Estimates from a network trained on simulations for possibly hypothetical materials (not first-principles results).

Calculations on rhombohedral Sc4NiPt2 (#166) with ML-r2SCAN yield a plasma energy ħω_p of 3.61 eV. Calculations on cubic CeAgIn2 (#225) with ML-r2SCAN yield a plasma energy ħω_p of 3.74 eV. With ML-r2SCAN, we obtain for tetragonal Sr5YCdP2O10 (#115) a plasma energy ħω_p of 2.10 eV. Calculations on trigonal ScRh3Au2 (#164) with ML-r2SCAN yield a plasma energy ħω_p of 3.94 eV. Calculations on monoclinic La2TaVH8 (#12) with ML-r2SCAN yield an unscreened plasma frequency ωp from the r²SCAN functional of 1.35 eV. Calculations on rhombohedral V2CS2 (#166) with ML-r2SCAN+rVV10 yield a plasma energy ħω_p of 2.89 eV. With ML-r2SCAN, we obtain for DyIn6Ga4 (P-6m2) a plasma energy ħω_p of 4.89 eV. Calculations on tetragonal NaTlBi2 (#123) with ML-r2SCAN yield a plasma energy ħω_p of 6.72 eV. With ML-r2SCAN, we obtain for tetragonal TaMn6FeCo4Si4 (#123) a plasma energy ħω_p of 2.33 eV. Calculations on monoclinic Sc2Ta4In3C3 (#15) with ML-r2SCAN yield a plasma energy ħω_p of 2.84 eV. With ML-r2SCAN, we obtain for V3Mn3B4 (I4/mmm) a plasma energy ħω_p of 2.84 eV. With ML-r2SCAN, we obtain for hexagonal LaPdAuSn (#186) a plasma energy ħω_p of 4.35 eV. Calculations on monoclinic Nb4Ir5In (#12) with ML-r2SCAN yield a plasma energy ħω_p of 4.02 eV. With ML-r2SCAN, we obtain for AlGa2TeO8 (Cmmm) a plasma energy ħω_p of 1.83 eV. Calculations on tetragonal Hf2OsBi (#123) with ML-r2SCAN yield a plasma energy ħω_p of 4.69 eV. Calculations on orthorhombic LaMg3Pt2 (#71) with ML-r2SCAN yield a plasma energy ħω_p of 3.85 eV.